| compound | space group | case | theory | result |
|---|---|---|---|---|
| Sr2AlSbO6 | R-3 | temperature: 300 | ML-r2SCAN | isotopically pure average lattice thermal conductivity at room temperature (r2SCAN, BTE) 4.0 W/m·K |
| NaCa2ClO6 | P21/c | (001) surface, from the bulk band edges | ML-r2SCAN | ionization potential 4.58 eV |